Within ML-r2SCAN, a (110)-oriented surface of tetragonal GaMgBa6 (I4/mmm) is found to have a WF of 2.40 eV.
Within ML-r2SCAN+rVV10, NiAl (110)/single-layer PtS2 is found to have an unrelaxed work of separation W_sep of 1.35 J/m².
the junction between AgNbO3 and LaSc0.75Al0.25O3, coherently strained to (001)-oriented SrTiO3 was studied in an ML model of a dielectric-dependent hybrid with spin–orbit coupling (remark: this method failed a lab check), where its conduction-band edge of the second layer above that of the first layer equals 3.27 eV.
trigonal MgSi4C4O (P3m1) was studied in ML-r2SCAN, where its clamped-ion permittivity ε∞ computed with the r2SCAN functional equals 5.89.
Within ML-r2SCAN, monoclinic IrLa4Ge2 (C2/m) is found to have a formation energy of -0.83 eV/atom.
Within ML-r2SCAN+rVV10, bcc Mo (100) deposited on tetragonal Sr2TiO4 (001) (remark: this method failed a lab check) is found to have an interfacial work of separation of 1.44 J/m².
Within ML-r2SCAN+rVV10, orthorhombic S3Ni (Ibam) is found to have a plasma frequency of 1.64 eV.
BiGa0.75Sc0.25O3/LaScO3 on BiGa0.75Sc0.25O3(001) was studied in an ML model of a dielectric-dependent hybrid with spin–orbit coupling (remark: this method failed a lab check), where its conduction-band edge of the second layer above that of the first layer equals 1.84 eV.